Learned estimates of DFT results for possibly hypothetical materials (not calculations):

CsBe4(BO3)3 (space group Pnma) was studied in ML-r²SCANh, where its ε_inf equals 2.50.

Within ML-HSE06, on the structure from r²SCAN+U, triclinic CuZnV4O12 (space group P-1) is found to have an ε_inf of 4.11.